Rough figures, taken from calculations and perturbed at random

monoclinic ZrO2, F atom at an interstitial site beside Ge at a Zr site by approximate HSE06 (remark: Ge_Zr–F_i can rearrange into a lower defect; F_i can rearrange into a lower defect) -> energy lowering upon pairing, Ge_Zr(-2) + F_i(-1) → Ge_Zr–F_i(-3) 0.05 eV
rock-salt MgO, nearest-neighbor pair of Ti replacing a Mg atom and F substituting for O by approximate HSE06 -> binding energy of the complex formed via F_O(+1) + Ti_Mg(0) → F_O–Ti_Mg(+1) 0.07 eV
TiO2 [P42/mnm], +1 state of F_i, rutile by approximate r2SCAN (remark: At the highest saddle the closed shell isn't the lowest electronic state) -> energy barrier for diffusion (excluding formation) (along [1 -1 0]) 3.25 eV
bixbyite Y2O3, Zr_Y-V_O complex by approximate HSE06 -> transition level above valence band (+2/+1) 3.93 eV